Estimated by a model fitted to DFT

compound & method & remark & ideal work of separation [J/m^2] \\
\hline
P42/mnm CrO2(110) on Fm-3m Pt(100) & estimated r²SCAN+rVV10 & - & 2 \\
orthorhombic SrHfO$_3$ (001) on a cubic ZnGa$_2$O$_4$ (110) substrate & estimated r²SCAN+rVV10 & - & 2.7 \\
cubic HfN (100) on a hexagonal BaAgP (0001) substrate & estimated r²SCAN+rVV10 & this method failed a lab check: work of separation & 0.4 \\
fcc Cu (111) on a tetragonal TiAl$_3$ (101) substrate & estimated r²SCAN+rVV10 & - & 3.3 \\
FeB-structured TiB (101) covered by Cu (001) & estimated r²SCAN+rVV10 & this method has passed no lab check, and failed one on pairs that react & 3.2 \\
AlB2-type YSi$_2$ (10-11) on a tetragonal ZrO$_2$ (001) substrate & estimated r²SCAN+rVV10 & this method failed a lab check: work of separation & 1 \\
CoAl(110) on HfGeO4(112) (scheelite structure) & estimated r²SCAN+rVV10 & this method failed a lab check: a work of adhesion's change between two substrates & 2.2 \\
ilmenite-structured MgTiO$_3$ (0001) covered by Sc (0001) & estimated r²SCAN+rVV10 & this method failed a lab check: a work of adhesion's change between two substrates & 2.6 \\
orthorhombic ZrTe$_5$ (010) on a TiSi$_2$ (021) [Cmcm] substrate & estimated r²SCAN+rVV10 & - & 0.6 \\
hexagonal YCu$_5$ (0001) on a cubic YB$_6$ (111) substrate & estimated r²SCAN+rVV10 & - & 2.7 \\
fcc Ni (111) on an orthorhombic Rb$_2$PtS$_2$ (011) substrate & estimated r²SCAN+rVV10 & this method failed a lab check: work of separation & 1.1 \\
Ti-ended 211 MAX-structured Ti$_2$SC (0001) covered by Sn (100) & estimated r²SCAN+rVV10 & this method has passed no lab check, and failed one on pairs that react & 3.5 \\
P63/mmc Ti2AlN(0001) on Fm-3m BaF2(110) & estimated r²SCAN+rVV10 & this method failed a lab check: work of separation & 0.8 \\
bcc Na (100) on a sulvanite-type Cu$_3$TaTe$_4$ (100) substrate & estimated r²SCAN+rVV10 & this method failed a lab check: work of separation & 1 \\
tetragonal NbP (001) on a cubic LuPd (110) substrate & estimated r²SCAN+rVV10 & - & 3.5 \\
Pt3Sn(111) on Mo2B(101) (CuAl2 structure) & estimated r²SCAN+rVV10 & this method has passed no lab check, and failed one on pairs that react & 3.9 \\
Al-ended 211 MAX-structured Nb$_2$AlC (0001) covered by Li (110) & estimated r²SCAN+rVV10 & this method has passed no lab check, and failed one on pairs that react & 2.1 \\
cubic MgAl$_2$O$_4$ (110) on a cubic Rb$_2$O (110) substrate & estimated r²SCAN+rVV10 & - & 1.2 \\
L12 VRh$_3$ (100) on a CaCu5-type ThIr$_5$ (0001) substrate & estimated r²SCAN+rVV10 & - & 5.7 \\
tetragonal Co$_2$B (101) on a hexagonal Zr$_5$Ge$_3$ (0001) substrate & estimated r²SCAN+rVV10 & - & 3.7 \\
hexagonal LaZn$_5$ (10-10) on an anti-ThCr2Si2-type Gd$_2$BiO$_2$ (001) substrate & estimated r²SCAN+rVV10 & - & 2.3 \\
Fm-3m Rh(111) on P63/mmc Ta3AlC2(0001) & estimated r²SCAN+rVV10 & - & 6.2 \\
cubic LaCd (100) on a cubic LaNi$_2$ (100) substrate & estimated r²SCAN+rVV10 & - & 2.3 \\
bcc Nb (100) on a rhombohedral RbDyS$_2$ (10-11) substrate & estimated r²SCAN+rVV10 & this method failed a lab check: work of separation & 1.5 \\